orthorhombic KNbMoSe4 in No. 25, neutral Se vacancy defect, Se-rich | ML-r2SCAN+rVV10 | formation energy 3.31 eV
orthorhombic Sm5Si2Te2 in No. 64, neutral Te vacancy defect, Te-rich | ML-r2SCAN | formation energy 4.26 eV